Compound & Space group & System & Theory & Remark & Transition level above valence band (0/-1) [eV] \\
\hline
AgBiSCl2 & Cmcm & Sn on Bi's site & ML-r²SCAN with HSE06 band edges & further charges may be stable & 0.22 \\
orthorhombic ordered Ba0.75Sr0.25O & Cmmm, no. 65 & N-for-O substitution (N_O) & ML-HSE06 & further charges may be stable & 2.09 \\
kesterite Ag2SnTe4Zn & - & Li-for-Zn substitution (Li_Zn) & ML-HSE06 & further charges may be stable & 0.04 \\
tetragonal Hf2O5Se2Y2 & I4/mmm, no. 139 & N-for-Se substitution (N_Se) & ML-r²SCAN with HSE06 band edges & further charges may be stable & 0.60 \\
Sr2CaO3 & P-3m1 & Y on Ca's site & ML-DD-RSH-CAM & further charges may be stable & 6.52 \\
triclinic C30H32N2 & P-1, no. 2 & H vacancy (V_H) & ML-r²SCAN+rVV10 with HSE06 band edges & further charges may be stable & 3.26 \\
tetragonal ordered Mg0.5Zn0.5Te & P-4m2, no. 115 & Li-for-Zn substitution (Li_Zn) & ML-DD-RSH-CAM & further charges may be stable & 0.25 \\
triclinic Al2O8RaSi2 & P-1, no. 2 & Al-on-Ra antisite (Al_Ra) & ML-r²SCAN with HSE06 band edges & further charges may be stable & 5.15 \\
orthorhombic CuNiS3Sb & P2_12_12_1, no. 19 & F-for-S substitution (F_S) & ML-r²SCAN with HSE06 band edges & further charges may be stable & 1.17 \\
WMoSe4 & P-6m2 & N on Se's site & ML-r²SCAN+rVV10 with HSE06 band edges & further charges may be stable & 0.33 \\
monoclinic LuO6Y3 & C2, no. 5 & N-for-O substitution (N_O) & ML-r²SCAN with HSE06 band edges & further charges may be stable & 2.41 \\
alpha-AlCl4Cu & - & H in an interstitial position (H_i) & ML-r²SCAN with HSE06 band edges & further charges may be stable & 2.16 \\